crystal  symmetry  method  direct absorption onset at α = 1 μm⁻¹ [eV]
Sc4Al6Si3Ge2O30  C2/m, monoclinic  ML-r2SCAN+U shifted to the HSE06 gap  5.24
C13H10ClZrO2  P-1, triclinic  ML-r2SCAN+rVV10 shifted to the HSE06 gap  3.46
NiCaO2  Pnma  ML-r2SCAN shifted to the HSE06 gap  3.80
NiU2O8  C2/m, monoclinic  ML-r2SCAN shifted to the HSE06 gap  2.69